A fitted model's guesses for real and hypothetical materials:

Fe3Mg13 (space group #167) / ML-r2SCAN / second-order elastic constant C33: 94 GPa
BaBiIr2 (space group #59) / ML-r2SCAN+rVV10 / second-order elastic constant C33: 85 GPa